Surrogate-model predictions for materials that may not exist (not calculations)

ML-r2SCAN+rVV10 predicts that the (110) face of ordered Hg₀.₅Zn₀.₅SiAs₂ [I-4, no. 82] has a surface energy σ of 0.78 J/m².
ML-HSE06 gives the (111) face of ordered CdSn₀.₅Ge₀.₅As₀.₁₂₅P₁.₈₇₅ [P1, no. 1] (from the bulk band edges) an ionization potential (IP) of 5.29 eV.
ML-r2SCAN predicts that a CoSb electrode on a-ZrO₂ (remark: a learned potential made the glass; this method failed a lab check) has a Φ_m,eff of 4.71 eV.
an ML model of a calculation of effective masses (r2SCAN on HSE06's structure, without spin-orbit coupling) predicts that Cu1 K2 O4 Ti1 [Pca2₁, no. 29] has an avg. m_h* of 9.0 mₑ.